Surrogate-model predictions

- α-Al2O3 (R-3c), 1NN complex of Si at a site normally held by O with the N_O substitutional defect: estimated HSE06 (remark: shallow levels aren't counted) -2/-3 level, VBM-referenced 5.48 eV
- wurtzite GaN, sodium substituting for gallium next to an iron interstitial: estimated HSE06 binding energy (positive if they attract) (Na_Ga(0) + Fe_i(+2) → Na_Ga–Fe_i(+2)) 2.47 eV
- wurtzite AlN (P63mc), one O atom in place of a host N atom immediately neighbouring an extra Cr atom between lattice sites: ML-predicted HSE06 binding energy (positive if they attract) (O_N(+1) + Cr_i(+3) → O_N–Cr_i(+4)) -1.96 eV
- alpha-quartz SiO2 (P3221), complex of C at a Si site and Sr replacing a Si atom: ML-estimated HSE06 complex binding energy for total charge -2 1.33 eV
- zinc-blende GaAs (F-43m), Mg on Ga's site next to interstitial vanadium (V, which isn't a vacancy): ML-HSE06 binding energy (positive if they attract) (between neutral defects) 1.69 eV
- C (Fd-3m), O occupying one C site as a nearest neighbour of Pt occupying one C site: ML-estimated HSE06 (remark: shallow levels aren't counted) transition level above valence band (+2/+1) 0.3 eV
- GaSb, diffusing B interstitials [-1], zinc-blende: ML-r2SCAN migration energy 0.72 eV
- ZnSe (F-43m), mobile interstitial Be in the 0 charge state, zinc-blende: surrogate HSE06 migration barrier 0.77 eV